# Surrogate-model predictions for possibly hypothetical materials (not simulated directly)

Calculations on the (10-17) surface of Hf3Ti5Cr2B18 (R-3m) with ML-DFT-r2SCAN yield a work function of 4.33 eV.
With ML-r²SCAN with HSE06 band edges, we obtain for F on Te's site in YCuTeS (P21/c) (in the growth that favours it most) (remark: further charges may be stable) a formation energy for EF in the middle of the band gap of 1.97 eV.
With ML-r²SCAN+rVV10, we obtain for 2L-WCl3 (remark: this method failed a lab check) an ideal work of separation of 0.224 J/m^2.
With ML-RPBE, we obtain for the (001) surface of TiZn2Cu (Pmmn) a H adsorption energy (RPBE) of -0.23 eV.